Estimated by a model fitted to DFT

{"formula": "Fm-3m PrH2(110)/P4/mmm TaRu(110) interface", "xc": "surrogate r²SCAN+rVV10", "ideal work of separation (W_sep) [J/m2]": 2.48}
{"formula": "Cmcm Nb2B3(010) on Fd-3m PrPt2(110)", "xc": "surrogate r²SCAN+rVV10", "ideal work of separation (W_sep) [J/m2]": 3.71}
{"formula": "P-6m2 TaN(10-11)/R-3m RbDyO2(10-11) interface", "xc": "surrogate r²SCAN+rVV10", "remark": "this method failed a lab check: work of separation", "ideal work of separation (W_sep) [J/m2]": 0.76}
{"formula": "Fm-3m YP(100)/Fm-3m Au(110) interface", "xc": "surrogate r²SCAN+rVV10", "ideal work of separation (W_sep) [J/m2]": 1.66}
{"formula": "Zr(0001)/HfSi2(101)", "xc": "surrogate r²SCAN+rVV10", "remark": "this method has passed no lab check, and failed one on pairs that react", "separation work [J/m2]": 3.46}
{"formula": "P6/mmm ThNi2(0001) on P42/nmc ZrO2(100)", "xc": "surrogate r²SCAN+rVV10", "remark": "this method failed a lab check: work of separation", "ideal work of separation (W_sep) [J/m2]": 1.72}
{"formula": "P-6m2 ZrTe(11-20)/Cmcm CrB(111) interface", "xc": "surrogate r²SCAN+rVV10", "ideal work of separation (W_sep) [J/m2]": 2.29}
{"formula": "Fd-3m MgRh2O4(110)/P4/nmm LaOF(100) interface", "xc": "surrogate r²SCAN+rVV10", "ideal work of separation (W_sep) [J/m2]": 2.36}
{"formula": "R-3m RbHoS2(0001)/P-31m SrSb2O6(10-11) interface", "xc": "surrogate r²SCAN+rVV10", "ideal work of separation (W_sep) [J/m2]": 0.34}
{"formula": "Fm-3m Ni(100)/Fm-3m NaCl(100) interface", "xc": "surrogate r²SCAN+rVV10", "remark": "this method failed a lab check: work of separation", "ideal work of separation (W_sep) [J/m2]": 0.51}
{"formula": "Ccce AuSn4(001)/Pm-3m TmIn3(110) interface", "xc": "surrogate r²SCAN+rVV10", "ideal work of separation (W_sep) [J/m2]": 1.5}
{"formula": "Fm-3m Co2MnAl(110)/Ia-3 La2O3(110) interface", "xc": "surrogate r²SCAN+rVV10", "remark": "this method failed a lab check: work of separation", "ideal work of separation (W_sep) [J/m2]": 1.68}
{"formula": "C2/m Ni3Sn4(100) on Fd-3m Ge(111)", "xc": "surrogate r²SCAN+rVV10", "remark": "this method failed a lab check: work of separation", "ideal work of separation (W_sep) [J/m2]": 2.22}
{"formula": "Fd-3m NdMg2(110)/Fm-3m Co(111) interface", "xc": "surrogate r²SCAN+rVV10", "ideal work of separation (W_sep) [J/m2]": 2.93}
{"formula": "R-3m RbTmO2(0001)/R-3m NaLuS2(0001) interface", "xc": "surrogate r²SCAN+rVV10", "ideal work of separation (W_sep) [J/m2]": 1.2}
{"formula": "P4/mmm FePt(100)/Pbam Bi2Al4O9(010) interface", "xc": "surrogate r²SCAN+rVV10", "remark": "this method failed a lab check: work of separation", "ideal work of separation (W_sep) [J/m2]": 0.95}